Estimated by a model fitted to DFT

hexagonal SrPd5(11-21)/trigonal CaSb2O6(11-20)
functional: ML-predicted r2SCAN+rVV10
remark: this method failed a lab check: work of separation
work of separation: 1.75 J m⁻²

cubic C(100)/cubic InP(100)
functional: ML-predicted r2SCAN+rVV10
work of separation: 3.17 J m⁻²

cubic Ca(110)/B2 HoMg(100)
functional: ML-predicted r2SCAN+rVV10
work of separation: 1.45 J m⁻²

LaInO3(010) (orthorhombic perovskite structure)–Sb(0001) interface
functional: ML-predicted r2SCAN+rVV10
remark: this method failed a lab check: a work of adhesion's change between two substrates
work of separation: 1.16 J m⁻²

orthorhombic AlGaN2(100) [wurtzite (11-20)]/zircon-type HfSiO4(110)
functional: ML-predicted r2SCAN+rVV10
work of separation: 1.39 J m⁻²

bcc V(100)/hexagonal Mg(10-10)
functional: ML-predicted r2SCAN+rVV10
work of separation: 2.26 J m⁻²

α-Mg3Sb2(10-11)/rhombohedral RbPrSe2(10-11)
functional: ML-predicted r2SCAN+rVV10
work of separation: 0.64 J m⁻²

P4/mmm FePt(101) on F-43m InSb(111)A
functional: ML-predicted r2SCAN+rVV10
remark: this method failed a lab check: work of separation
work of separation: 2.04 J m⁻²

cubic LaRu2(110)/orthorhombic ZrSi(010)
functional: ML-predicted r2SCAN+rVV10
work of separation: 3.5 J m⁻²

Fm-3m CsF(100) on F-43m SiC(110)
functional: ML-predicted r2SCAN+rVV10
work of separation: 0.82 J m⁻²

tetragonal NbPd3(101)/B2 HoRh(100)
functional: ML-predicted r2SCAN+rVV10
work of separation: 4.72 J m⁻²

TiAl-ended Ti3AlC(001) (antiperovskite structure)–Bi(0001) interface
functional: ML-predicted r2SCAN+rVV10
remark: this method has passed no lab check, and failed one on pairs that react
work of separation: 1.19 J m⁻²